amorphous tantalum-boron-phosphorus (26 at.% Ta, 48 at.% B and 26 at.% P)
functional: ML-r2SCAN meta-GGA
remark: a learned potential made the glass; the modulus is about 15% above a fully relaxed glass's
Young's modulus: 189 GPa